Surrogate-model predictions

The Ba_Si substitutional defect and the Zn_Si substitutional defect on neighbouring sites in α-quartz SiO2 was studied in ML-HSE06 (remark: shallow levels aren't counted), where its distance of the -3/-4 level below the conduction band equals 3.03 eV.

An O atom at an interstitial site beside substitutional Re on the Si sublattice in β-Si3N4 (space group P63/m) was studied in estimated HSE06 (remark: shallow levels aren't counted), where its ε(-1/-2) measured down from the conduction band edge equals 1.48 eV.

Within ML-estimated HSE06, O occupying one N site as a nearest neighbour of substitutional Hf on the B site in cubic BN (remark: shallow levels aren't counted) is found to have a charge transition level (+2/+1) below the conduction band minimum of 2.35 eV.

Within ML-estimated HSE06, the Ca_Al substitutional defect and the P_Al substitutional defect side by side in α-Al2O3 (remark: shallow levels aren't counted) is found to have a charge transition level (+2/+1) below the conduction band minimum of 7.74 eV.

Within ML-HSE06, substitutional Se on the O sublattice beside F replacing an O atom in HfZrO4 (space group Pc) (an ordered alloy) (remark: shallow levels aren't counted) is found to have an energy of the +5/+3 transition below the conduction band bottom of 4.58 eV.

Within ML-HSE06, sulfur on the oxygen site beside a magnesium atom occupying a tin site in rutile SnO2 (space group P42/mnm) (remark: shallow levels aren't counted) is found to have a 0/-2 transition level relative to the CBM (downward) of 0.55 eV.

Substitutional Y on the Hf sublattice beside a Re_Si substitution in hafnon, HfSiO4 was studied in ML-predicted HSE06 (remark: shallow levels aren't counted), where its transition level below conduction band (+1/0) equals 4.12 eV.

Within surrogate HSE06, a phosphorus atom occupying a gallium site next to substitutional rhenium on the gallium sublattice in wurtzite GaN (space group P63mc) (remark: shallow levels aren't counted) is found to have a CBM-referenced depth of ε(+1/0) of 0.13 eV.